Neither calculated nor measured, every value below is a machine-learned model's estimate of what the named method would find. Some random noise has been added.

For an interface between Be (hcp) and Si(110) containing Sn at a site normally held by Si (remark: an idealized interface), the segregation energy per dopant atom expected from surrogate r2SCAN is -0.3 eV.
Based on surrogate r2SCAN, the best-site segregation energy (interface minus semiconductor interior) for Ga on the Si sublattice at the boundary between Si(111) and a film of PtIn2 (relaxed from COD 9009697) (remark: an idealized interface) is estimated at -0.9 eV.
We consider Te on a host lattice site at an interface site in the Zr3Cu4Si2 (relaxed from COD 1539121)/Si(110) stack (remark: an idealized interface), for which the surrogate r2SCAN interfacial segregation energy is -2.8 eV.
Our surrogate r2SCAN estimate of the segregation energy per atom (most stable interface position minus a position inside the semiconductor) for a single O interstitial at the interface of Os on Si(111) (remark: an idealized interface) is about -0.16 eV.
The value we adopt for the surrogate r2SCAN segregation energy (energy change on moving the dopant from inside the semiconductor to its most stable interface site) of the amorphous TaYO4/Si(001) interface with As substituting for Si (remark: an idealized interface; a learned potential made the glass) is -0.5 eV.
In this work, the segregation energy (minimum dopant energy over interface sites minus its energy within the semiconductor) for a single In atom replacing Si at the buried interface of Sc5Si3-covered Si(111) (remark: an idealized interface) at the surrogate r2SCAN level is -0.7 eV.
